Estimates, from a fitted model

Columns: ML-estimated bandgap [eV]; ML-estimated bulk modulus [GPa]
Sc0.25Ga0.75N (P63mc, no. 186) | 3.66, 170
InBi2Se4Cl | 1.12, 39
VSO | 0.62, 71
Tl6S0.08Se0.92O12 | 2.25, 110
Rb3NaW2O8 | 5.57, 31
WSrBa2O6 | 3.65, 110
Al0.5In0.5Sb (F-43m, no. 216) | 1.07, 52
Zn0.93Al0.07S | 3.60, 78
La2I3N | 3.36, 26
Ba2B6H4S12.35Se0.65 | 3.40, 21
NaH4C3Br3O4 | 3.81, 12
Ba3Fe0.8Ga0.2S4Cl | 1.71, 43
Cd0.91Ca0.09O (Fm-3m, no. 225) | 2.76, 140
HoFe0.41Cr0.59O3 (Pnma) | 1.98, 190
Ho2Br4O13 | 5.17, 36
PGaS2O8 (P21/c, no. 14) | 5.83, 28